Surrogate-model predictions

compound & theory & remark & work per unit area to separate the interface into two free surfaces [J/m²] \\
\hline
P63/mmc Pm(0001) on P21/c NdCuS2(001) & ML-estimated r2SCAN+rVV10 & this method failed a lab check: work of separation & 2.16 \\
trigonal Sc$_{2}$C(01-11)/tetragonal TaMoN(001) interface & ML-estimated r2SCAN+rVV10 & - & 2.59 \\